Values estimated by a neural network for possibly hypothetical materials:

Crystal, Symmetry, System, Theory, Remark, Result
In₂CuPoAuSeS₂, P1̄, indium-on-copper antisite, ML-r2SCAN with HSE06 band edges, further charges may be stable, transition level above valence band (+1/0) 0.79 eV
CrInO₃, R3̄, (0001) surface, an ML model of the study of adsorption in HSE06+D4 (starting from r2SCAN's structures), -, adsorption energy of H by HSE06+D4 -0.08 eV
interface of Sr₀.₅Pb₀.₅SnO₃ with BaTi₀.₂₅Ge₀.₇₅O₃ on NaSbO₃(001), -, -, an ML model of a dielectric-dependent hybrid+SOC, this method failed a lab check, hole barrier from the first layer into the second 0.68 eV
tetragonal Cu₂HgSiTe₄(001)/cubic SiC₂N₄(100) stack, -, -, ML-r2SCAN+rVV10, this method failed a lab check, work of separation 0.52 J/m²